Values estimated by a neural network for materials that may not exist (not simulated directly).

formula & symmetry & case & functional & remark & result \\
\hline
GdScO$_3$ (110) [Pnma]/InS (101) [Pnnm] heterostructure & - & - & ML-r2SCAN+rVV10 with HSE06 band edges & 4f levels left out & barrier height for holes going from GdScO$_3$ to InS -1.99 eV \\
amorphous Al–Hf–La–O (16.8 at.% Al, 13.4 at.% Hf, 7.1 at.% La and 62.7 at.% O) & - & - & ML-r2SCAN+rVV10 & a learned potential made the glass & density (d) 6.36 g/cc \\
Sr$_5$C$_2$N$_6$ & #12 & - & ML-r2SCAN & - & hole eff. mass 2.09 m0 \\
GaAs0.875P0.125/Hg0.125Mg0.875S on GaAs(110) & - & - & ML-HSE06 with spin–orbit coupling & this method failed a lab check & barrier height for electrons going from GaAs$_{0.875}$P$_{0.125}$ to Hg$_{0.125}$Mg$_{0.875}$S -0.02 eV \\
Ni$_2$SnO$_4$ & #95 & tin vacancy defect (VSn) & ML-HSE06 & further charges may be stable & (+/0) defect level above the top of the valence band 0.63 eV \\
amorphous Al68Si25Zr7 oxide & - & - & ML-HSE06 & a learned potential made the glass & predicted band gap E$_g$ including band-tail states 5.41 eV \\
Pm-3m HoHg(100) on P-4m2 Ga2AsP(001) [zincblende (100)] & - & - & ML-r2SCAN+rVV10 & this method failed a lab check & work of separation per unit area 2.81 J/m² \\
Sc12Ag3RuPt4 & Immm & - & ML-r2SCAN & - & plasma energy ħω_p 2.00 eV \\
ScN (001) with an In (101) overlayer & - & - & ML-r2SCAN+rVV10 with HSE06 band edges & - & electron injection barrier -0.38 eV \\
single-layer MoSSe (Se side down)/NbSe$_2$ & - & - & ML-r2SCAN+rVV10 with HSE06 band edges & this method failed a lab check & electron injection barrier 1.73 eV \\
GeRuTe (010) surface & #14 & from the bulk band edges & ML-r2SCAN & - & ionization energy 5.10 eV \\
amorphous As94Mg6 oxide & - & - & ML-r2SCAN & a learned potential made the glass & energy of formation per atom -1.84 eV atom⁻¹ \\